A fitted model's guesses for known or invented materials:

ML-r2SCAN predicts that V$_4$MgGaC$_2$ in P$\bar{6}$m2 has a maximum Drude plasma frequency of 3.4 eV. ML-r²SCAN+rVV10 and r²SCAN predicts that ZnCl2 in I-42d has an E$_b$ (hole polaron) of 125 meV. ML-r²SCAN+rVV10 predicts that PbTeSe$_4$ in P2/m has an isochoric specific heat capacity (298 K) of 0.22 kJ/(kg K). ML-r2SCAN predicts that PbCu$_2$O$_2$ in C2/c has an E(VB) − E(VB−1) of 0.15 eV. ML-HSE06 gives VP$_{10}$O$_2$N$_8$H$_8$ in P$\bar{1}$ an electronic zero-frequency reflectivity R(0) of 0.10. ML-r²SCANh gives SrCuHg$_{15}$PdSe$_{17}$ in I4/mmm a maximum magnetic moment on an individual atom of 0.6 μB. ML-r2SCAN gives BaBe$_3$O$_4$ in P$\bar{6}$2c a non-SOC r2SCAN band gap of 4.5 eV. ML-r2SCAN gives Sr$_2$Sn in Pnma (at 300 K) a heat-capacity-weighted anharmonic linewidth-to-frequency ratio in percent of 2.0.